# ML estimates for real and hypothetical materials

With ML-hybrid DFT (HSE06), we obtain for amorphous Sr45S34Ta21 oxide (remark: a learned potential made the glass) an estimated band gap including tail states of 5.09 eV.
Calculations on amorphous As64Se26Te10 with ML-r2SCAN+D3 (remark: a learned potential made the glass) yield an estimated electronic gap not counting tail states of 1.35 eV.
Calculations on amorphous Al0.51Ti0.49OxNy (N/(N+O) = 0.22) with ML-hybrid DFT (HSE06) (remark: a learned potential made the glass) yield an estimated band gap including tail states of 3.22 eV.
With ML-r2SCAN+D3, we obtain for amorphous Se61Si39 (remark: a learned potential made the glass) an estimated electronic gap not counting tail states of 2.31 eV.
With ML-DFT (r2SCAN), we obtain for amorphous Y2O3-SiO2-TiO2 (44.9 mol% SiO2 and 10.1 mol% TiO2, balance Y2O3) (remark: a learned potential made the glass) an estimated band gap including tail states of 3.70 eV.
With ML-r2SCAN+D3, we obtain for amorphous As15Ga19Se66 (remark: a learned potential made the glass) an estimated electronic gap not counting tail states of 1.51 eV.
Calculations on amorphous Al71As20Y9 oxynitride with 20% N with ML-hybrid DFT (HSE06) (remark: a learned potential made the glass) yield an estimated band gap including tail states of 4.05 eV.
With ML-DFT (r2SCAN), we obtain for amorphous Si0.77Ta0.23O2.115 (remark: a learned potential made the glass) an estimated band gap including tail states of 4.28 eV.
Calculations on amorphous Si69Sc18Ti13 oxide with ML-DFT (r2SCAN) (remark: a learned potential made the glass) yield an estimated band gap including tail states of 3.43 eV.
Calculations on amorphous Sc67Si33 oxynitride with 21% N with ML-DFT (r2SCAN) (remark: a learned potential made the glass) yield an estimated band gap including tail states of 3.28 eV.
With ML-hybrid DFT (HSE06), we obtain for amorphous Sb49Al32La19 oxynitride with 21% N (remark: a learned potential made the glass) an estimated band gap including tail states of 3.29 eV.
Calculations on amorphous Ga14Si13Te39S34 with ML-hybrid DFT (HSE06) (remark: a learned potential made the glass) yield an estimated electronic gap not counting tail states of 1.72 eV.
With ML-hybrid DFT (HSE06), we obtain for amorphous Si11Ga7Se82 (remark: a learned potential made the glass) an estimated electronic gap not counting tail states of 2.18 eV.
Calculations on amorphous Ge18S38Te44 with ML-hybrid DFT (HSE06) (remark: a learned potential made the glass) yield an estimated electronic gap not counting tail states of 1.77 eV.
With ML-hybrid DFT (HSE06), we obtain for amorphous Ga10Ge33S51Si6 (remark: a learned potential made the glass) an estimated electronic gap not counting tail states of 2.23 eV.
Calculations on amorphous Sb29S71 with ML-r2SCAN+D3 (remark: a learned potential made the glass) yield an estimated electronic gap not counting tail states of 1.42 eV.
With ML-DFT (r2SCAN), we obtain for amorphous Si0.45Mg0.32Ta0.16Sc0.07OxNy (N/(N+O) = 0.36) (remark: a learned potential made the glass) an estimated band gap including tail states of 2.91 eV.
Calculations on amorphous Ge23S9Sb21Te47 with ML-hybrid DFT (HSE06) (remark: a learned potential made the glass) yield an estimated electronic gap not counting tail states of 1.32 eV.
Calculations on amorphous La49Si39Ta12 oxide with ML-hybrid DFT (HSE06) (remark: a learned potential made the glass) yield an estimated band gap including tail states of 5.50 eV.
Calculations on amorphous S62Sb8Si30 with ML-hybrid DFT (HSE06) (remark: a learned potential made the glass) yield an estimated electronic gap not counting tail states of 3.19 eV.
With ML-DFT (r2SCAN), we obtain for amorphous As74La22Al4 oxynitride with 34% N (remark: a learned potential made the glass) an estimated band gap including tail states of 2.61 eV.
Calculations on amorphous Si0.74Sr0.22Ti0.04OxNy (N/(N+O) = 0.24) with ML-DFT (r2SCAN) (remark: a learned potential made the glass) yield an estimated band gap including tail states of 2.63 eV.
Calculations on amorphous As12Ge35Te53 with ML-hybrid DFT (HSE06) (remark: a learned potential made the glass) yield an estimated electronic gap not counting tail states of 1.26 eV.
With ML-hybrid DFT (HSE06), we obtain for amorphous SiO2-SrO-HfO2 (35 mol% SrO and 7 mol% HfO2, balance SiO2) (remark: a learned potential made the glass) an estimated band gap including tail states of 5.46 eV.